Predictions of a model fitted to DFT for known or invented materials.

Task: estimate the ML-DFT-r2SCAN result for CsLiMnS₂ (space group I4̄m2, no. 119).
Answer: distance to the next conduction band of its spin 0.1 eV

Q: What does ML-DFT-r2SCAN give for CuFeOSe (space group P4/nmm, no. 129)?
A: The elastic constant (C33) is 68 GPa.

Task: estimate the ML-r²SCAN with HSE06 band edges result for O on S's site in Sc4SeS5 (space group C2/m) (in the growth that favours it most) (remark: further charges may be stable).
Answer: formation energy with Fermi level at valence band top (charge -1) 2.5 eV

Q: What does ML-r²SCAN+rVV10 give for CaAs₂F₁₂ (space group P1̄, no. 2)?
A: The vibrational free energy (100 K) is 60 meV/atom.

Q: What does ML-DFT-r2SCAN give for Sr₂₁Ca₃In₁₆Au₂₄ (space group P4̄3m, no. 215)?
A: The absorption of a small sphere in water (700 to 1350 nm) is 6.0 μm²/μm³.

Task: estimate the ML-DFT-r2SCAN result for Ga₂CS (space group Pna2₁, no. 33).
Answer: vibrational free energy (1000 K) -250 meV/atom

Q: What does ML-DFT-r2SCAN give for In₃SbO₇ (space group P1̄, no. 2)?
A: The predicted least direct gap is 1.7 eV.

Q: What does ML-r²SCAN+U and HSE06 give for RbCeF₄ (space group Pnma, no. 62)?
A: The birefringence is 0.03.

Task: estimate the ML-DFT-r2SCAN result for Tb₂Ta₂TiSb (space group P4̄m2, no. 115).
Answer: reflectance (633 nm) 51 %

Q: What does ML-DFT-r2SCAN give for KNiH₃ (space group Pm3̄m, no. 221)?
A: The isochoric specific heat at 298 K is 0.67 J/(g K).

Q: What does ML-r²SCAN+rVV10 with HSE06 band edges give for the Cl_S defect in GeAsS (space group Pnna, no. 52) (in the growth that favours it most) (remark: further charges may be stable)?
A: The formation energy with Fermi level at valence band top (charge 0) is 1.5 eV.

Q: What does ML-r²SCAN+rVV10 with HSE06 band edges give for the tetragonal Ni₃P(110)/cubic NaCl(100) interface (remark: this method failed a lab check)?
A: The hole barrier is 3.9 eV.

Task: estimate the ML-DFT-r2SCAN result for Ta₃C₂S (space group R3m, no. 160).
Answer: net moment 0.00 μB per atom

Task: estimate the ML-r²SCAN+rVV10 with HSE06 band edges result for the V_Al defect in AgMgAlTe₃ (space group C222₁, no. 20) (in the growth that favours it most) (remark: further charges may be stable).
Answer: formation energy with Fermi level at valence band top (charge 0) 2.1 eV

Q: What does ML-r²SCAN shifted to the HSE06 gap give for Ba₂Cu₂NpS₅ (space group C2/m, no. 12)?
A: The onset of direct absorption at 1 per μm is 1.8 eV.

Task: estimate the ML-r²SCAN+rVV10 result for Hg₄ZnS₅ (space group I4̄m2, no. 119).
Answer: Young's modulus 44 GPa

Task: estimate the ML-r²SCAN shifted to the HSE06 gap result for KSb4F13 (space group I-4).
Answer: birefringence at 589 nm 0.03

Q: What does ML-DFT-r2SCAN give for Cs2BeSiS4 (space group C2/c)?
A: The cohesive energy is 4.0 eV/atom.

Task: estimate the ML-r²SCAN+rVV10 result for Fm-3m LaSe(100) on Pnnm NiSb2(010).
Answer: contact potential -2.5 eV

Task: estimate the ML-DFT-r2SCAN result for Y₂AgMg (space group P4/mmm, no. 123).
Answer: sunlight absorbed by an opaque piece 43 %

Q: What does ML-DFT-r2SCAN give for Bi₂Pd₄VAs₃ (space group P4̄m2, no. 115)?
A: The interband ε2 (0.5 eV) is 67.

Task: estimate the ML-DFT-r2SCAN result for TiMnPd6 (space group P4/mmm).
Answer: interband ε2 (1 eV) 26

Q: What does ML-r²SCAN+rVV10 give for C₁₃H₁₄N₆O₃ (space group P1̄, no. 2)?
A: The distance to the next conduction band is 0.0 eV.

Q: What does ML-DFT-r2SCAN give for Ta₇Ti₂₈Al₂₂ (space group Pmmn, no. 59)?
A: The elastic constant (C66) is 90 GPa.